ZnGa2Te2S2 (P1) by ML-r2SCAN+rVV10 → mean electron mass 0.3 m_e
Tm2Pd2Pb (P4/mbm) by ML-r²SCAN → phonon-limited resistivity at 300 K 25 μΩ cm
film of Fm3̄m MgO(100) on C2/c PrNbO₄(110), lattice match 2 by ML-r2SCAN+rVV10 with HSE06 band edges (remark: 4f levels left out) → valence offset (film less substrate) 0.2 eV
TmMgHC₄O₅ (I4₁/amd, No. 141) by ML-r²SCAN (remark: without LO-TO splitting) → top optical phonon 2856 cm-1
C9H12F9OS (Cm) by ML-r2SCAN+rVV10 → mean electron mass 5 m_e
Pr₂O₂S (praseodymium oxysulphide) (I4/mmm, No. 139) by ML-vdW-DF-cx (remark: 4f levels left out) → estimated band gap 2.8 eV
AgCu2Zn4 (I4/mmm) by ML-r²SCAN → estimated band gap 0.0 eV
Ag₂SnTe₃ (Cc, No. 9), neutral tin vacancy, Sn-rich chemical potentials by ML-r2SCAN+rVV10 → defect formation energy 1.6 eV